Estimates, from a fitted model

Columns: ML-estimated band gap [eV]; ML-estimated indentation hardness [gigapascals]; ML-estimated static relative permittivity; ML-estimated volume per atom [Å³ per atom]
Y(AgSe)3 | 1.11 1.0 16 23.0
CaBi2Se4 | 0.61 1.1 68 28.1
Fe2Ni3As12Pb3C13 | 1.52 4.6 12 19.71
CsNbMoO6 (Fd-3m, #227) | 3.21 4.7 29 16.24
O8S2VY | 2.78 5.4 9 12.51
B0.9Ga0.1N | 5.29 28 6.9 8.51
Rb3Li4Fe0.01B6.99O14 | 5.60 3.8 5.7 12.40
Ag3Sb3PdS8 | 1.34 1.0 34 22.3
Li6DyB3O9 | 6.44 4.9 8 9.93
Pt3P0.92S0.08O4F3 | 2.09 4.9 6.9 13.66
CuCSI0.007NCl0.003 | 3.85 2.7 5.2 17.05
magnesium metaphosphate | 8.50 7.4 5.6 11.58
La2BaSe4 | 2.19 2.3 18 28.6
Y4Ti(SO)4 | 0.98 5.4 25 17.43
Bi3Sb4S8Br5 | 1.77 0.79 60 26.1
Li2Mg(SiSe3)2 | 3.12 2.8 9 23.0
Rb2SrTiSe4 | 2.14 1.3 10 32.4
TiH2Cl6 | 3.24 0.9 5.9 23.2
Sr3Ni0.95Cu0.05IrO6 | 0.68 7.8 13 13.51
Ba3Lu1.2Tm2.8O9 | 5.23 7.0 24 16.29
KPPbO4 | 4.45 2.3 19 15.51
RbZn2AlBr2O3 | 5.74 2.7 5.6 22.7
AgAlS0.2Te1.8 | 2.22 1.9 9 28.5
SrCl1.84O0.16 | 6.68 1.0 8 26.4